Every entry in this file is a machine-learned estimate of what the listed functional would return, not a calculated or measured result. Some random noise has been added.

Note that the ML-HSE06 E_bind (energy released on pairing) for neutral pair from neutral constituents for a V_Zr-Ni_i pair in zirconium orthosilicate (ZrSiO4) (I41/amd) is 9.7 eV.
Estimated pairing energy for neutral defects (energy released on pairing) for Bi on Ge's site next to interstitial Pt in zinc-blende SiGe (F-43m, an ordered alloy) (ML-HSE06): about 0.5 eV.
For a layer of Mo(110) on a substrate of rutile-structured SiO$_{2}$(100) with H at a dose of 1.5e14 cm^-2 sandwiched between them (remark: this method failed a lab check: a work of adhesion's change between two substrates), we find the ML-r2SCAN+rVV10 relaxed separation work to be 0.81 J/m2.
The ML-HSE06 pairing energy (neutral defects, energy released on pairing) for Ge on Si's site next to interstitial Zr in diamond cubic Si (Fd-3m) is -0.1 eV.
